W(110) on YSi(010) (CrB structure) was studied in ML-r²SCAN+rVV10 (remark: this method failed a lab check), where its work of separation (WoS) equals 2.89 J m-2.
CuZnF<sub>4</sub> (Cmmm, No. 65) was studied in ML-r²SCAN, where its hole effective mass m<sub>p</sub>* equals 4.5 m0.
Interstitial H in PtS2 (P-3m1) (in the growth that favours it most) was studied in ML-r²SCAN+rVV10 with HSE06 band edges (remark: further charges may be stable), where its formation energy (E<sub>F</sub> = E<sub>g</sub>/2) equals 1.41 eV.
A (1 1 0)-oriented surface of TaGaSb (F-43m, No. 216) was studied in ML-RPBE, where its DFT-RPBE adsorption energy E<sub>ads</sub> of H equals -0.45 eV.
Zr on La's site in La4N2Se3 (C2/c) (in the growth that favours it most) was studied in ML-r²SCAN+rVV10 with HSE06 band edges (remark: further charges may be stable), where its formation energy (E<sub>F</sub> = E<sub>g</sub>/2) equals 0.36 eV.
Within ML-r²SCAN+U, Sr<sub>3</sub>CaPu<sub>2</sub>O<sub>9</sub> (P-3m1, No. 164) is found to have a predicted electronic band gap of 1.67 eV.
A missing O atom in Sm<sub>2</sub>(CO<sub>2</sub>)<sub>3</sub> (R-3c, No. 167) was studied in ML-HSE (remark: further charges may be stable; 4f levels left out), where its (+/0) level relative to the valence band maximum equals 2.66 eV.
Within an ML model of the study of adsorption in HSE06+D4 (starting from r²SCAN's structures), the (110) surface of Hf5Au3 (P4/mmm) is found to have a ΔE<sub>ads</sub> of H (HSE06-D4) of -1.15 eV.